Machine-learning estimates for real and hypothetical materials (not simulated directly):

We ran ML-r2SCAN meta-GGA on AgPd2Zn5 [Immm, orthorhombic] and found that its Poisson's ratio ν is 0.384. We ran ML-r2SCAN meta-GGA on NaInTe2O8 [P-6] and found that its Poisson's ratio ν is 0.282. We ran ML-r2SCAN meta-GGA on ScFeMn4 [F-43m, cubic] and found that its Poisson's ratio ν is 0.165. When Y3InO [Pmmm] is calculated with ML-r2SCAN meta-GGA, the Poisson's ratio ν is 0.266. When RhGe6O12 [P-1, triclinic] is calculated with ML-r²SCAN+U, the Poisson's ratio ν is 0.282. We ran ML-r2SCAN meta-GGA on LaGaFe2B2Os2 [I4/mmm] and found that its Poisson's ratio ν is 0.295. When MnCo3Ga2 [P-3m1, trigonal] is calculated with ML-r2SCAN meta-GGA, the Poisson's ratio ν is 0.285. We ran ML-r2SCAN meta-GGA on BaMn4Sb12 [Im-3, cubic] and found that its Poisson's ratio ν is 0.214.